Machine-learning estimates, not calculations

tetragonal MoO2(001) on a HfO2(001) [Pbca] substrate by estimated r2SCAN+rVV10 (remark: this method failed a lab check: work of separation) -> work of separation 2.2 J/m²
NbGa3(112) on a SrSn2As2(0001) substrate by estimated r2SCAN+rVV10 -> work of separation 1.2 J/m²
Pm-3m NiAl(110) on F-43m NiMnSb(111) by estimated r2SCAN+rVV10 -> work of separation 2.9 J/m²
Fm-3m Ca(100) on R3m MoS2(0001) by estimated r2SCAN+rVV10 (remark: this method failed a lab check: work of separation) -> work of separation 1.4 J/m²